Machine-learning estimates for possibly hypothetical materials (not simulated directly).

Y5In4 (space group P63/mcm); ML-DFT-r2SCAN; E_f: -0.57 eV per atom